# Neural-network predictions (not first-principles results)

Q: What does an ML model of a learned potential give for SiO$_{2}$–ZnO–Sc$_{2}$O$_{3}$ glass (62 mol% SiO$_{2}$, 29.3 mol% ZnO, 8.7 mol% Sc$_{2}$O$_{3}$)?
A: The density is 2.87 g/cm³.

Task: estimate the ML model of a learned potential result for Ta$_{0.68}$Al$_{0.32}$O$_{1.72}$N$_{0.3}$ glass.
Answer: density 6.09 g/cm³

Task: estimate the ML model of a learned potential result for SiO$_{2}$–MgO glass (55 mol% SiO$_{2}$, 45 mol% MgO).
Answer: density 2.55 g/cm³

Q: What does an ML model of a learned potential give for Si$_{0.68}$La$_{0.32}$O$_{1.27}$N$_{0.38}$ glass?
A: The density is 3.98 g/cm³.

Q: What does an ML model of a learned potential give for Si$_{0.49}$Mg$_{0.31}$Ti$_{0.12}$Y$_{0.08}$O$_{1.26}$N$_{0.26}$ glass?
A: The density is 3.04 g/cm³.

Task: estimate the ML model of a learned potential result for amorphous Si63La19Y12Ti6 oxynitride with 5% N.
Answer: density 3.56 g/cm³

Task: estimate the ML model of a learned potential result for Ga$_{5}$Ge$_{21}$Se$_{74}$ glass (at.%).
Answer: density 4.02 g/cm³

Task: estimate the ML model of a learned potential result for Si$_{11}$Sb$_{12}$Te$_{54}$S$_{23}$ glass (at.%).
Answer: density 4.66 g/cm³

Task: estimate the ML model of a learned potential result for amorphous Bi12Ge19Ga6Te59Se4.
Answer: density 5.48 g/cm³

Task: estimate the ML model of a learned potential result for SrO–SiO$_{2}$–MgO–La$_{2}$O$_{3}$ glass (44.2 mol% SrO, 35.8 mol% SiO$_{2}$, 14.7 mol% MgO, 5.3 mol% La$_{2}$O$_{3}$).
Answer: density 3.95 g/cm³

Task: estimate the ML model of a learned potential result for Ga$_{22}$Si$_{15}$Te$_{39}$Se$_{24}$ glass (at.%).
Answer: density 4.43 g/cm³

Q: What does an ML model of a learned potential give for Si$_{28}$As$_{16}$Sb$_{5}$Te$_{51}$ glass (at.%)?
A: The density is 4.52 g/cm³.

Q: What does an ML model of a learned potential give for SiO$_{2}$–Al$_{2}$O$_{3}$–La$_{2}$O$_{3}$–Ta$_{2}$O$_{5}$ glass (50.7 mol% SiO$_{2}$, 21.6 mol% Al$_{2}$O$_{3}$, 21.6 mol% La$_{2}$O$_{3}$, 6 mol% Ta$_{2}$O$_{5}$)?
A: The density is 4.28 g/cm³.

Task: estimate the ML model of a learned potential result for amorphous Si41Se59.
Answer: density 3.06 g/cm³

Q: What does an ML model of a learned potential give for amorphous Mg54Si37Ti9 oxide?
A: The density is 2.80 g/cm³.

Task: estimate the ML model of a learned potential result for Ga$_{3}$Te$_{77}$S$_{20}$ glass (at.%).
Answer: density 5.31 g/cm³

Q: What does an ML model of a learned potential give for SiO$_{2}$–SrO glass (61 mol% SiO$_{2}$, 39 mol% SrO)?
A: The density is 3.24 g/cm³.

Task: estimate the ML model of a learned potential result for amorphous As6Sb6Se88.
Answer: density 4.28 g/cm³

Task: estimate the ML model of a learned potential result for amorphous Ta38La36Si26 oxide.
Answer: density 5.94 g/cm³

Q: What does an ML model of a learned potential give for amorphous As13Ge5Y7Se75?
A: The density is 4.25 g/cm³.

Q: What does an ML model of a learned potential give for As$_{18}$Te$_{29}$Se$_{32}$S$_{21}$ glass (at.%)?
A: The density is 4.38 g/cm³.

Q: What does an ML model of a learned potential give for Si$_{0.9}$Ca$_{0.1}$O$_{1.73}$N$_{0.11}$ glass?
A: The density is 2.38 g/cm³.

Task: estimate the ML model of a learned potential result for amorphous As6Ga7Ge17Se41S29.
Answer: density 3.55 g/cm³

Q: What does an ML model of a learned potential give for amorphous Si29La28Mg24Ta19 oxide?
A: The density is 5.13 g/cm³.

Task: estimate the ML model of a learned potential result for Si$_{9}$As$_{20}$Te$_{26}$Se$_{45}$ glass (at.%).
Answer: density 4.38 g/cm³

Q: What does an ML model of a learned potential give for Y$_{2}$O$_{3}$–Al$_{2}$O$_{3}$–SiO$_{2}$ glass (39.3 mol% Y$_{2}$O$_{3}$, 31.6 mol% Al$_{2}$O$_{3}$, 29.1 mol% SiO$_{2}$)?
A: The density is 3.98 g/cm³.

Q: What does an ML model of a learned potential give for Ge$_{6}$Sb$_{10}$Te$_{74}$Se$_{10}$ glass (at.%)?
A: The density is 5.66 g/cm³.

Q: What does an ML model of a learned potential give for amorphous Si29Se71?
A: The density is 3.12 g/cm³.

Q: What does an ML model of a learned potential give for As$_{21}$Te$_{79}$ glass (at.%)?
A: The density is 5.67 g/cm³.

Task: estimate the ML model of a learned potential result for amorphous Ga14Si17As12Sb57.
Answer: density 5.24 g/cm³

Q: What does an ML model of a learned potential give for Al$_{2}$O$_{3}$–SiO$_{2}$–Y$_{2}$O$_{3}$ glass (45.7 mol% Al$_{2}$O$_{3}$, 42.5 mol% SiO$_{2}$, 11.8 mol% Y$_{2}$O$_{3}$)?
A: The density is 3.10 g/cm³.

Task: estimate the ML model of a learned potential result for MgO–SiO$_{2}$–Al$_{2}$O$_{3}$–Ta$_{2}$O$_{5}$ glass (43 mol% MgO, 40.7 mol% SiO$_{2}$, 9.9 mol% Al$_{2}$O$_{3}$, 6.4 mol% Ta$_{2}$O$_{5}$).
Answer: density 3.43 g/cm³